Estimates, from a fitted model

compound | ML-estimated workfunction [electron volts]
AgSe2: 5.22
Ca3Ga2P4: 3.85
ScNiAs: 3.75
Mo2SO6: 5.77
Cr0.9Ba0.1Te1.6: 4.89
CaBaSeF: 2.79
Cu0.03Ti0.97: 4.14
Fe3Se2: 4.44
P0.99Sb0.01: 4.27
V3P: 4.04
Pt0.96Pd0.04: 5.79
NiPdO2 (space group R-3m): 5.23
Ti0.99Nb0.01C: 4.40
Mg2Hg2MoO6: 4.95
Dy5SeS7: 4.49
Cs6BPt3I3Br12: 4.81
V2Ni3S8: 5.44
MnGe3Os2: 4.70
La2SnF2: 3.08
SrTi0.99Ta0.01O3: 4.38
Y0.05Pr0.95B6: 3.14
P0.97Si0.03: 4.84
VPd: 4.62
GaSbTeSe2: 5.25
SrNd2Ge2: 2.83
Al0.8Ti0.2C0.97: 4.05
RbRh2As2: 1.56
La2Si: 2.73
Si2Pd: 4.73
CrPSe4: 4.92
Rh5Sr (space group P6/mmm): 3.75
ZrS0.84Se1.16: 5.28